Properties predicted by machine learning for possibly hypothetical materials (not calculations):

compound & symmetry & system & method & remark & result \\
\hline
Ca3MgNp2P6 & Pbcn & - & ML-DFT (r2SCAN) & - & m$_{e}$* 3.0 mₑ \\
Cs2CoF4 & P-1 & - & ML-hybrid DFT (HSE06) & - & high-frequency relative permittivity 2.28 \\
CaTi$_{2}$GeO$_{6}$ & R3, #146 & - & ML-DFT (r2SCAN) & without LO-TO splitting & ω$_{max}$(Γ) 738 cm^-1 \\
NbPd$_{3}$(210) surface & Pm$\bar{3}$m, #221 & - & ML-BEEF-vdW, on RPBE's structures & - & adsorption energy ΔE_O calculated with the BEEF-vdW functional -1.40 eV \\
NaPd(SO$_{4}$)$_{2}$ & C2/m, #12 & T/K = 300 & ML-DFT (r2SCAN) & - & isotopically pure lattice thermal conductivity 2.00 W/mK \\
ZrGe$_{8}$Si$_{3}$Se$_{24}$ & P1, #1 & Se vacancy (V$_\text{Se}$), Δμ at the growth limit of lowest defect ΔH$_{f}$ & ML-r2SCAN+rVV10 with HSE06 band edges & further charges may be stable & defect formation enthalpy with the Fermi energy at midgap 1.03 eV \\
amorphous Ta-Al-Si-O (cation ratio Ta:Al:Si = 56:25:19) & - & - & ML-DFT (r2SCAN) & a learned potential made the glass & energy of formation per atom -2.97 eV per atom \\
amorphous Pb-Si-O (cation ratio Pb:Si = 57:43) & - & - & ML-DFT (r2SCAN) & a learned potential made the glass & ε(0) 13.8 \\
HfZrF8 & C2 & - & ML-DFT (r2SCAN) & - & hole mass 11.3 mₑ \\
TiMoN2 & Pnma & - & ML-DFT (r2SCAN) & - & Drude plasma frequency 2.97 eV \\
Ca$_{0.5}$Pb$_{0.5}$TiO$_{3}$/BiGaO$_{3}$ heterostructure on LSAT(001) & - & - & an ML model of a dielectric-dependent hybrid with spin–orbit coupling & this method failed a lab check & conduction band offset of the second layer with respect to the first layer 0.60 eV \\
RaHgGeTe$_{4}$(110) surface & Ama2, #40 & - & ML-DFT (r2SCAN) & - & VBM depth below vacuum 5.37 eV \\
largely disordered Ni3Zr on amorphous HfO2 with 4.5 O/nm² between them & - & - & ML-DFT (r2SCAN) & a learned potential made the glass & unrelaxed interfacial separation energy per unit area 3.71 J/m^2 \\
gallium arsenide (001) with a dihafnium silicide overlayer & - & - & ML-r2SCAN with HSE06 band edges & this method failed a lab check & barrier height Φ$_{Bn}$ 0.54 eV \\
Fe7CrMo12O48 & R3 & - & ML-r2SCAN+U and HSE06 & - & static dielectric constant 9.1 \\
amorphous Bi32In36S32 & - & - & ML-r2SCAN+rVV10 & a learned potential made the glass & material density 6.43 g/cm³ \\